ML-r2SCAN+rVV10 predicts that TcCeBr8 in Cc has an E_form of -1.11 eV atom⁻¹. ML-r2SCAN+U predicts that YIn3Ga4F24 in #9 has a conduction-band effective mass of 0.59 m_e. ML-r²SCAN predicts that ScCr2In12Si3B6(01-11) surface in #143 has a work function Φ of 4.13 eV. ML-r²SCAN gives CdCrGeO6 in P42nm a G of 74 GPa. ML-r2SCAN+rVV10 predicts that Mg(GeH3)2GeH2 in #20 has an effective mass of a hole (m*_h) of 0.99 m_e. ML-r2SCAN+rVV10 predicts that La2Si2O7(001)/hexagonal GaN(10-10) (remark: this method failed a lab check) has a work of interfacial separation of 1.42 J/m2. ML-r²SCAN gives a neutral O vacancy in Ba2RhO4 in I41/acd (O-rich) a formation energy E_f of 2.42 eV. ML-r2SCAN with HSE06 band edges predicts that diamond(110) covered by ZrC (remark: this method failed a lab check) has an n-type SBH of 4.23 eV. ML-r²SCAN predicts that Li7Mg2 in #164 has an intrinsic resistivity at 300 K of 10.5 μΩ-cm. ML-r2SCAN+U+rVV10 predicts that SrLi2PuMn2PbCl14 in #15 has an estimated energy gap of 1.10 eV. an ML model of a dielectric-dependent hybrid + SOC predicts that a β-Al1.25In0.25Ga0.5O3/β-Ga1.75In0.25O3 heterostructure on β-Al0.75Ga1.25O3(010) (remark: this method failed a lab check) has a barrier height for electrons going from β-Al1.25In0.25Ga0.5O3 to β-In0.25Ga1.75O3 of -1.02 eV. ML-r²SCAN predicts that AgSn2SeS3 in #166 has an intraband plasma frequency of 2.64 eV. an ML model of a dielectric-dependent hybrid + SOC gives LaAl0.25Y0.75O3/CaZrO3 on SrTiO3(001) (remark: this method failed a lab check) a barrier height for holes going from LaAl0.25Y0.75O3 to CaZrO3 of 0.50 eV. ML-r²SCAN predicts that Mg2(O2)Cl2(01-12) surface in #164 (from the bulk band edges) has a VBM depth below vacuum of 7.17 eV. ML-HSE06 + SOC gives In0.8125Ga0.1875As0.875P0.125/Al0.6875Ga0.3125Sb on InAs(001) (remark: this method failed a lab check) a barrier height for holes going from In0.8125Ga0.1875As0.875P0.125 to Al0.6875Ga0.3125Sb of -0.32 eV. ML-r2SCAN with HSE06 band edges gives AlN(0001) covered by Mo (remark: this method failed a lab check) an n-type SBH of 2.78 eV.